Estimated by a model fitted to DFT

{"formula": "P4/nmm PaAs2(001) on Fm-3m LaSe(100)", "xc": "ML-estimated r2SCAN+rVV10", "work of separation [J m-2]": 1.14}
{"formula": "Pm-3m Ni3Si(100) on Pnnm CrB4(101)", "xc": "ML-estimated r2SCAN+rVV10", "work of separation [J m-2]": 4.71}
{"formula": "hexagonal WB₂(0001)/hexagonal SrIn₂P₂(0001) junction", "xc": "ML-estimated r2SCAN+rVV10", "remark": "this method failed a lab check: work of separation", "work of separation [J m-2]": 2.65}
{"formula": "Pm-3n Nb3Au(110) on Fm-3m LaSe(100)", "xc": "ML-estimated r2SCAN+rVV10", "work of separation [J m-2]": 2.02}
{"formula": "tetragonal AlGaAs₂(100) [zincblende (110)]/tetragonal InGaAs₂(100) [zincblende (110)] junction", "xc": "ML-estimated r2SCAN+rVV10", "work of separation [J m-2]": 1.71}
{"formula": "P4/mbm Mo3B2(201) on Pm-3m TiTc(110)", "xc": "ML-estimated r2SCAN+rVV10", "work of separation [J m-2]": 5.56}
{"formula": "cubic Ni₃Si(100)/cubic ThN(100) junction", "xc": "ML-estimated r2SCAN+rVV10", "work of separation [J m-2]": 3.44}
{"formula": "tetragonal WSi₂(110)/hexagonal MoTe₂(0001) junction", "xc": "ML-estimated r2SCAN+rVV10", "remark": "this method failed a lab check: work of separation", "work of separation [J m-2]": 0.82}
{"formula": "cubic ZrW₂(110)/cubic Al(100) junction", "xc": "ML-estimated r2SCAN+rVV10", "work of separation [J m-2]": 4.33}
{"formula": "tetragonal AgGaTe₂(110)/cubic Cs₂GeF₆(110) junction", "xc": "ML-estimated r2SCAN+rVV10", "work of separation [J m-2]": 0.22}
{"formula": "cubic TiC(100)/hexagonal AlB₂(10-12) junction", "xc": "ML-estimated r2SCAN+rVV10", "work of separation [J m-2]": 3.17}
{"formula": "P-6m2 MoP(10-10) on Pm-3n V3Si(100)", "xc": "ML-estimated r2SCAN+rVV10", "work of separation [J m-2]": 4.36}
{"formula": "monoclinic CuAl(001)/cubic Cr(100) junction", "xc": "ML-estimated r2SCAN+rVV10", "work of separation [J m-2]": 3.4}
{"formula": "cubic La₂Hf₂O₇(110)/cubic CsAu(110) junction", "xc": "ML-estimated r2SCAN+rVV10", "work of separation [J m-2]": 0.55}
{"formula": "tetragonal CoSn₂(110)/orthorhombic NbB(010) junction", "xc": "ML-estimated r2SCAN+rVV10", "work of separation [J m-2]": 3.61}
{"formula": "cubic Ac(111)/hexagonal Ta₃AlC₂(0001) junction", "xc": "ML-estimated r2SCAN+rVV10", "work of separation [J m-2]": 2.83}
{"formula": "Fd-3m YRh2(110) on Ama2 Sr2GeSe4(100)", "xc": "ML-estimated r2SCAN+rVV10", "remark": "this method failed a lab check: work of separation", "work of separation [J m-2]": 1.71}
{"formula": "tetragonal Ta₂Ni(101)/cubic Pb(100) junction", "xc": "ML-estimated r2SCAN+rVV10", "work of separation [J m-2]": 2.56}
{"formula": "CoAl(110)/WO₃(010) interface", "xc": "ML-estimated r2SCAN+rVV10", "remark": "this method failed a lab check: a work of adhesion's change between two substrates", "work of separation [J m-2]": 1.03}
{"formula": "rhombohedral PdCoO₂(01-12)/monoclinic Ga₂Se₃(010) junction", "xc": "ML-estimated r2SCAN+rVV10", "remark": "this method failed a lab check: work of separation", "work of separation [J m-2]": 0.85}
{"formula": "cubic V₃Ge(100)/cubic Cu₁₅Si₄(100) junction", "xc": "ML-estimated r2SCAN+rVV10", "work of separation [J m-2]": 3.72}
{"formula": "I-42m V3S(110) on Fm-3m BaSe(100)", "xc": "ML-estimated r2SCAN+rVV10", "remark": "this method failed a lab check: work of separation", "work of separation [J m-2]": 0.87}
{"formula": "cubic Au(111)/cubic Na(100) junction", "xc": "ML-estimated r2SCAN+rVV10", "work of separation [J m-2]": 1.45}
{"formula": "hexagonal WC(10-10)/tetragonal La₂BiO₂(101) junction", "xc": "ML-estimated r2SCAN+rVV10", "work of separation [J m-2]": 1.58}
{"formula": "Pnma NiGe(011) on P-3m1 Tm2O2S(0001)", "xc": "ML-estimated r2SCAN+rVV10", "remark": "this method failed a lab check: work of separation", "work of separation [J m-2]": 1.24}
{"formula": "Pt(111)/Al-terminated Ti₂AlN(0001) interface", "xc": "ML-estimated r2SCAN+rVV10", "remark": "this method has passed no lab check, and failed one on pairs that react", "work of separation [J m-2]": 5.14}
{"formula": "orthorhombic PtSi(100)/cubic Pt(110) junction", "xc": "ML-estimated r2SCAN+rVV10", "work of separation [J m-2]": 4.5}
{"formula": "orthorhombic Ni₂Ge(100)/orthorhombic NiGe(101) junction", "xc": "ML-estimated r2SCAN+rVV10", "work of separation [J m-2]": 2.79}
{"formula": "hexagonal ZnS(0001)A/hexagonal Li₃As(0001) junction", "xc": "ML-estimated r2SCAN+rVV10", "work of separation [J m-2]": 0.55}
{"formula": "P63/mmc TiSe(10-10) on Fd-3m LaPt2(111)", "xc": "ML-estimated r2SCAN+rVV10", "work of separation [J m-2]": 1.78}
{"formula": "cubic LaPb₃(100)/cubic TiW(100) [bcc (100)] junction", "xc": "ML-estimated r2SCAN+rVV10", "work of separation [J m-2]": 2.4}
{"formula": "tetragonal Mo₅Ge₃(110)/cubic ZrC(100) junction", "xc": "ML-estimated r2SCAN+rVV10", "work of separation [J m-2]": 3.22}